Source of all values: a machine-learned model estimating the named method's output, not calculations or measurements. Some random noise has been added.

The predicted pair binding energy (neutral charge states, negative if unbound) for one Sn atom in place of a host Mo atom as a nearest neighbour of one Mo atom adsorbed on the sheet in ML molybdenum disulfide, using ML-estimated HSE06, is 2.57 eV.
In the ML-estimated HSE06 description of F on As's site next to interstitial Ag in CuAu-I ordered InGaAs2 (P-4m2, an ordered alloy), the association energy for neutral pair from neutral constituents (energy released on pairing) is about 1.3 eV.
Within ML-estimated HSE06, the Eb for neutral pair from neutral constituents (energy released on pairing) for the platinum–gold complex (Pt_{i}–Au_{i}) in GaSb comes to 0.8 eV.
ML-estimated HSE06 predicts the association energy for neutral defects (positive = bound) for a complex of an O vacancy and Cu replacing Al in θ-Al2O3 (C2/m, no. 12) to be about 5.3 eV.
For a Cr–Cr defect pair (Cr_i–Cr_Si) in β-Si3N4, the ML-estimated HSE06 binding energy for neutral pair from neutral constituents (energy cost of separating the pair) is 4.59 eV.
For a pair of adjacent defects in ML tungsten diselenide comprising a single Pt atom replacing W and Be at a site normally held by W, the ML-estimated HSE06 pairing energy (isolated neutral defects minus neutral pair, positive if bound) is 1.84 eV.
